Q: What does ML-DFT-r2SCAN give for tetragonal GeC (P4<sub>2</sub>/mnm, No. 136)?
A: The electron band mass is 0.3 m_e.

Q: What does ML-DFT-r2SCAN give for orthorhombic La<sub>2</sub>CuScS<sub>5</sub> (Pnma, No. 62)?
A: The electron band mass is 0.9 m_e.